Estimates for ideal, clean interfaces

P6_3mc CdSe (10-10)/P-62m CaAgP (10-10) by ML-r2SCAN+rVV10 -> interfacial work of separation 1.49 J/m2
F-43m GaSb (110)/Pnma LaFeO3 (100) by ML-r2SCAN+rVV10 -> interfacial work of separation 0.8 J/m2
Im-3 IrAs3 (100)/Pnma SrZrO3 (001) by ML-r2SCAN+rVV10 -> interfacial work of separation 0.82 J/m2
Pm-3n V3Sb (110)/Fm-3m NbC (100) by ML-r2SCAN+rVV10 -> interfacial work of separation 4.12 J/m2
P6/mmm TiB2 (0001)/Pnma LaRhO3 (110) by ML-r2SCAN+rVV10 (remark: this method failed a lab check: work of separation) -> interfacial work of separation 5.01 J/m2
P6/mmm ZrB2(10-11) on Fmmm Rb2P3(001) by ML-r2SCAN+rVV10 (remark: this method failed a lab check: work of separation) -> interfacial work of separation 0.49 J/m2
Fd-3m ScNi2 (110)/Pm-3m PrMg (110) by ML-r2SCAN+rVV10 -> interfacial work of separation 3 J/m2
I4/mmm ZrH2 (101)/P6_3/mmc Zr (0001) by ML-r2SCAN+rVV10 -> interfacial work of separation 2.78 J/m2
I4/mmm TiH2 (101)/Fm-3m LiBr (110) by ML-r2SCAN+rVV10 (remark: this method failed a lab check: work of separation) -> interfacial work of separation 0.32 J/m2
Fm-3m Al(111) on P2/c ScTaO4(110) by ML-r2SCAN+rVV10 (remark: this method failed a lab check: work of separation) -> interfacial work of separation 0.8 J/m2
Im-3m W (110)/R-3m Bi2GeTe4 (0001) by ML-r2SCAN+rVV10 (remark: this method failed a lab check: work of separation) -> interfacial work of separation 1.9 J/m2
Pm-3m PrMg (100)/P6_3/mmc Tm (10-10) by ML-r2SCAN+rVV10 -> interfacial work of separation 1.94 J/m2